Ba2AuCo (space group #38)
functional: ML-r2SCAN+rVV10
incompressibility: 28 GPa

SrHo2PtO5 (space group #42)
functional: ML-DFT (r2SCAN)
incompressibility: 143 GPa

MgIn5Ga (space group P4/mmm)
functional: ML-DFT (r2SCAN)
incompressibility: 44 GPa

ZrCr2Ni17 (space group #66)
functional: ML-DFT (PBEsol)
incompressibility: 224 GPa

Rh4SiTe3 (space group #63)
functional: ML-DFT (r2SCAN)
incompressibility: 106 GPa

ScNbSe4 (space group #12)
functional: ML-r2SCAN+rVV10
incompressibility: 37 GPa

Y3Sn9C8S4 (space group P3m1)
functional: ML-DFT (r2SCAN)
incompressibility: 61 GPa

K2La6TeI7Br15 (space group #2)
functional: ML-r2SCAN+rVV10
incompressibility: 16 GPa

Ta2RuPtSn2 (space group I-42d)
functional: ML-DFT (r2SCAN)
incompressibility: 183 GPa

Pt6ZnIn (space group #123)
functional: ML-DFT (r2SCAN)
incompressibility: 227 GPa

NiHf3S6 (space group #12)
functional: ML-DFT (r2SCAN)
incompressibility: 67 GPa

KNi2SbAs2 (space group I-42m)
functional: ML-DFT (r2SCAN)
incompressibility: 51 GPa

K8Zr3Ti3O16 (space group #213)
functional: ML-DFT (r2SCAN)
incompressibility: 77 GPa

MgNi3Ga3 (space group R-3)
functional: ML-DFT (r2SCAN)
incompressibility: 125 GPa

SrZnAu2Si (space group P4/mmm)
functional: ML-DFT (r2SCAN)
incompressibility: 80 GPa

Mg7Ge2NbN9 (space group #11)
functional: ML-DFT (r2SCAN)
incompressibility: 150 GPa